# Properties predicted by machine learning for possibly hypothetical materials (not simulated directly)

ML-r²SCAN+U+rVV10 run on CoSiF6·6H2O (P-1) finished: rigidity modulus = 11.4 GPa
ML-r²SCAN run on Mo3Al2Sr4 (C2) finished: rigidity modulus = 17.4 GPa
ML-r²SCAN run on HfCo6Sn6GeO16 (P1) finished: rigidity modulus = 23.8 GPa
ML-r²SCAN run on Hf2Zr16Ta3N13 (I4/mmm) finished: rigidity modulus = 125 GPa